Estimates, from a fitted model

For each compound: ML-estimated enthalpy of formation [eV/atom]; ML-estimated Debye temperature [K]; ML-estimated volume per atom [Å^3]
Pb₂K₂Se₃: -0.86, 153, 32.6
ScC2: -0.29, 536, 11.40
Bi₂Nd (I4/mcm): -0.79, 159, 30.3
NiLi: -0.05, 395, 11.74
HoSI: -2.06, 165, 32.5
Ag3As: 0.03, 195, 17.70
SnMg: -0.20, 224, 24.3
Cs₅SiCl₉: -2.11, 134, 35.1